| Formula | Symmetry | Case | Functional | Remark | Result |
|---|---|---|---|---|---|
| Zn4CdTe5 | P3m1 | - | ML-r2SCAN and r2SCAN+rVV10 | - | electronic permittivity 7.59 |
| Cs2Ba2UIn2Cu2Te7 | P-1 | - | ML-r2SCAN+rVV10 | - | hole mass 1.75 m_e |
| Ag3BS3 | R-3c | interstitial S | ML-HSE06 hybrid DFT | further charges may be stable | transition level above valence band (+1/0) 0.27 eV |
| Li2ErCd3GaPd | Imm2 | - | ML-r2SCAN meta-GGA | - | phonon-limited resistivity at 300 K 19.7 μΩ cm |
| Ca2ZrTiSi2O10 | P-1 | substitutional Nb on the Zr site | ML-r2SCAN with HSE06 band edges | further charges may be stable | transition level above valence band (+1/0) 3.97 eV |
| Hf3Zr7CrIn2Ni2 | P-62m | - | ML-r2SCAN meta-GGA | - | plasma frequency 2.33 eV |
| TiTeO3 | Pbca | (100) surface | ML-r2SCAN meta-GGA | - | ionization energy 5.20 eV |
| melt-quenched amorphous (In2O3)0.422(Nb2O5)0.302(ZrO2)0.276 | - | - | ML-r2SCAN with HSE06's shift | a learned potential made the glass; this method failed a lab check | predicted Tauc gap 3.99 eV |
| BaAu2SnS4 | I222 | - | ML-r2SCAN and r2SCAN+rVV10 | - | electronic permittivity 6.30 |
| C18H13ClGe2O | P-1 | - | ML-r2SCAN+rVV10 | - | predicted band gap 3.13 eV |
| I41md NbAs(001) on I4/mmm Ca4P2O(001) | - | - | ML-r2SCAN+rVV10 | this method failed a lab check | work of separation 1.68 J/m² |
| Na2TcPbGe4 | P1 | - | ML-HSE06 hybrid DFT | - | predicted band gap 0.25 eV |
| spinel manganese gallate | - | - | ML-r2SCAN+U+rVV10 | - | shear modulus 69 GPa |
| melt-quenched amorphous (Ta2O5)0.361(SiO2)0.639 | - | - | ML-r2SCAN meta-GGA | a learned potential made the glass | predicted gap with tail states 3.95 eV |
| Ba3GaBi3 | P4/n | temperature: 300 | ML-r2SCAN+rVV10 | - | mean lattice thermal conductivity with one isotope of each element at 300 K by the Boltzmann equation in r2SCAN 0.92 W/(m K) |
| Ta2ReSi(111) | P4_2/nbc | - | ML-r2SCAN meta-GGA | - | surface energy 2.67 J/m² |